Output of a DFT surrogate for possibly hypothetical materials (not calculations).

ML-r²SCAN with hybrid band edges run on Zn0.9Ta0.1O1.15 deposited on 1L-WS2 (remark: a learned potential made the glass; this method failed a lab check) finished: conduction band lineup (Zn0.9Ta0.1O1.15 measured from WS2) = 0.41 eV
ML-r²SCAN run on Ti3NTe(130) slab in Cmcm, no. 63 finished: specific surface energy = 0.88 J/m²
ML-r²SCAN+rVV10 run on CaSn4Se5(110) slab in I4/mmm, no. 139 finished: ionisation energy = 4.24 eV
ML-r²SCAN+rVV10 run on amorphous Si5Te85Se10 (remark: a learned potential made the glass) finished: E_form = 0.09 eV per atom